# Predictions of a model fitted to DFT for possibly hypothetical materials

Mg2O(LaO3) [Pnma]; ML-r2SCAN+U (remark: without LO-TO splitting); top zone-centre optical mode: 684 cm⁻¹
Mo(110)/NaF(110) (rock salt type); ML-r2SCAN+rVV10 (remark: this method failed a lab check); work of interfacial separation per unit area: 0.74 J/m^2
stannite-type Cu2ZnSnS4, As substitutional on Sn; ML-HSE (remark: further charges may be stable); (1+/0) CTL above the VBM: 0.61 eV
triclinic TiNb3GaMo4C7 [P1]; ML-GGA-PBEsol; formation energy from the elements: -0.41 eV/atom
orthorhombic ZnCrSnSe4(121) slab [Imma]; ML-r²SCAN; surface energy γ: 0.38 J/m^2
hexagonal Cu6AgIn [P-6m2]; ML-r²SCAN; ħω_p: 7.39 eV
triclinic C14H8N2O6Np [P-1]; ML-HSE; predicted VBM–CBM gap: 3.11 eV
tetragonal Sr2Y2O5 [P4/mmm]; ML-HSE; high-frequency relative permittivity: 3.48